# Approximate values from a learned model for real and hypothetical materials (not simulated directly)

crystal, symmetry, functional, remark, result
interface of SrZrO₃ with BaₓSr₁₋ₓZrO₃ (x = 0.5) grown on CaSnO₃(001), -, an ML model of a dielectric-dependent hybrid+SOC, this method failed a lab check, VBO (SrZrO₃ − Ba₀.₅Sr₀.₅ZrO₃) 0.0 eV
orthorhombic ScZr₂C₂N, Immm, ML-DFT-r2SCAN, -, incompressibility 225 GPa
Ge2Si3Se5, P-1, ML-r²SCAN+rVV10, -, "isotropic average of the lattice thermal conductivity tensor at room temperature without isotopic disorder (phonon Boltzmann equation, r2SCAN meta-GGA) 3 W m⁻¹ K⁻¹"
Pnma CoB(001) on P43212 ZnP2(001), -, ML-r²SCAN+rVV10, this method failed a lab check, work of separation per unit area 2.0 J/m2
YCo3Ru4O14, R-3m, ML-DFT-HSE06, -, estimated Eg 0.5 eV
amorphous Si₁₂.₁Zr₈.₁Hf₇.₈Nb₄.₆O₆₇.₄, -, ML-r²SCAN+rVV10, a learned potential made the glass, modulus of elasticity in tension 91 GPa
amorphous In₂₀.₂Ge₉.₉Ga₈O₆₂, -, ML-r²SCAN+rVV10, a learned potential made the glass, E_form -1.8 eV atom⁻¹
monoclinic tricalcium uranate (Ca₃UO₆), P2₁/c, ML-DFT-HSE06, -, ε(0) 16